About these data: all values are estimated by a machine-learned model of the named method and are neither calculated nor measured. Some random noise has been added.

The binding energy (positive if they attract) (between neutral defects) that ML-hybrid DFT (HSE06) assigns to Y on Sc's site next to interstitial F in cubic Sc2O3 (Ia-3) is 1.4 eV.
We report the ML-hybrid DFT (HSE06) pairing energy (neutral pair from neutral constituents, energy released on pairing) for a vacancy of Zn next to interstitial Fe in ZnTe (F-43m) as 3.5 eV.
For ML molybdenum diselenide containing H at a site normally held by Se and one Pt atom adsorbed on the sheet as nearest neighbours, the complex binding energy (sum of the two neutral formation energies minus that of the neutral pair) at the ML-hybrid DFT (HSE06) level of theory is 2.31 eV.
Entry for the complex formed by interstitial tungsten and interstitial hydrogen (W_i–H_i) in ZrSiO4 (I4_1/amd, tetragonal): ML-hybrid DFT (HSE06) complex binding energy (> 0 is attractive) for neutral defects = 0.99 eV.
The ML-hybrid DFT (HSE06) number for the binding energy E_b for neutral defects (energy cost of separating the pair) of the iron interstitial complexed with a barium-on-lanthanum substitution in hexagonal La2O3 is about 4.7 eV.
Using ML-hybrid DFT (HSE06), we find that the binding energy (positive if they attract) (between neutral defects) for the (Na<sub>i</sub>–Cl<sub>O</sub>) defect complex in bromellite (beryllium oxide) is 0.0 eV.
Turning to an Al monovacancy adjacent to a Se-on-As substitution (V$_{\mathrm{Al}}$–Se$_{\mathrm{As}}$) in B3 AlAs, the ML-hybrid DFT (HSE06) E$_{bind}$ for neutral pair from neutral constituents (positive means attraction) amounts to 2.3 eV.
If ML-hybrid DFT (HSE06) is used for the O(i)–H(O) pair in cassiterite (SnO2), the resulting binding energy (positive if they attract) (between neutral defects) is 4.3 eV.
Modelling the O<sub>N</sub>–Mn<sub>Si</sub> complex in beta-N<sub>4</sub>Si<sub>3</sub> with ML-hybrid DFT (HSE06), one finds that the binding energy for neutral defects (positive means attraction) is 4.75 eV.
The entry for the (V(Ga)–Hf(Ga)) defect complex in zinc-blende gallium monophosphide (F-43m, cubic) records the ML-hybrid DFT (HSE06) Eb for neutral defects (positive if bound) as about 2.1 eV.
Within ML-hybrid DFT (HSE06), the binding energy (separated minus paired, all defects neutral) for the defect formed when an empty Mo lattice site captures the Hf adatom in ML molybdenum diselenide comes to about 6.6 eV.
Next is Si on Te's site next to interstitial Ag in ZnTe (F-43m), where ML-hybrid DFT (HSE06) puts the pair binding energy for neutral defects (positive = bound) at about 2.3 eV.
